Estimates for ideal, clean interfaces

| formula | functional | remark | work of separation [J/m²] |
|---|---|---|---|
| Pnnm PtGe2(010) on P4/mmm PdHg(101) | ML-r2SCAN+rVV10 | - | 1.94 |
| tetragonal NbPd3(112)/cubic Ca(110) | ML-r2SCAN+rVV10 | - | 2.33 |
| antiperovskite Na3OCl(110)/chalcopyrite CuInTe2(103) | ML-r2SCAN+rVV10 | - | 0.71 |
| tetragonal AlInAs2(001) [zincblende (100)]/orthorhombic Rh2S3(100) | ML-r2SCAN+rVV10 | - | 1.27 |
| W(110) deposited on B-ended ReB2(0001) (rhenium diboride type) | ML-r2SCAN+rVV10 | this method has passed no lab check, and failed one on pairs that react | 4.92 |
| orthorhombic ScSi(010)/hexagonal AuSn(10-11) | ML-r2SCAN+rVV10 | - | 2.22 |
| Pm-3m ErMg(111) on C2/m Nb2Se(001) | ML-r2SCAN+rVV10 | - | 1.9 |
| orthorhombic YGe(001)/bcc Mo(110) | ML-r2SCAN+rVV10 | - | 2.89 |